Machine-learning estimates, not calculations

Within ML-HSE06, the (Cl<sub>As</sub>–Ti<sub>Ga</sub>) defect complex in zinc-blende gallium monoarsenide (remark: shallow levels aren't counted) is found to have an E<sub>CBM</sub> - E(2+/+) of 0.62 eV.
The (Ge<sub>Y</sub>–Na<sub>Y</sub>) defect complex in cubic yttrium(III) oxide (#206) was studied in ML-estimated HSE06 (remark: shallow levels aren't counted), where its E<sub>CBM</sub> - E(-/3-) equals 1.5 eV.
Within ML-estimated HSE06, the (Cu<sub>i</sub>–K<sub>i</sub>) defect complex in baddeleyite-type hafnium dioxide (remark: shallow levels aren't counted) is found to have an E<sub>CBM</sub> - E(0/2-) of 0.01 eV.
Within ML-estimated HSE06, the (Mg<sub>C</sub>–Na<sub>i</sub>) defect complex in 4H-carborundum (remark: shallow levels aren't counted) is found to have an E<sub>CBM</sub> - E(3+/2+) of 3.02 eV.
Mo on In's site next to a vacancy of O in bixbyite In2O3 (Ia-3) was studied in ML-HSE06 (remark: shallow levels aren't counted), where its E<sub>CBM</sub> - E(5+/4+) equals 1.62 eV.